Surrogate-model predictions for materials that may not exist

With ML-r2SCAN+rVV10, we obtain for MgXe<sub>3</sub>F<sub>18</sub>P<sub>2</sub> (space group C2/m, No. 12) a conduction-band effective mass of 3 m0.
With ML-r2SCAN meta-GGA, we obtain for a (011) slab of PtPd<sub>2</sub> (space group Pnma, No. 62) a work function φ of 5.1 eV.